Neural-network predictions for known or invented materials.

non-crystalline As5Ge15S23Se57 by ML-r²SCAN+D3 (remark: a learned potential made the glass) -> energy of formation per atom -0.07 eV per atom